Estimated by a model fitted to DFT

## diamond-cubic elemental silicon, Ga interstitial migration, net charge 0
ML-HSE06 results
migration barrier: 1.18 eV